Properties predicted by machine learning for known or invented materials (not first-principles results):

1. TaRhPd2 (space group No. 62): ML-r2SCAN hyperbolic spectral bandwidth Δ(ħω) 0.000 eV
2. ReFeNi2 (space group No. 123): ML-r2SCAN absorption cross section per unit volume of a small sphere in water from 400 to 700 nm 9.7 μm²/μm³
3. Hf5Pt4Cu (space group No. 123): ML-r2SCAN predicted band gap including spin-orbit coupling 0.00 eV
4. Na6UO6 (space group No. 166): ML-r2SCAN vibrational free energy at 600 K -80 meV per atom